Machine-learning estimates for materials that may not exist (not first-principles results):

Calculations on β-Al0.5In0.5GaO3/β-In0.5Ga1.5O3 on β-Ga2O3(−201) with an ML model of a dielectric-dependent hybrid + spin-orbit coupling (remark: this method failed a lab check) yield a hole barrier from the first layer into the second of 0.08 eV.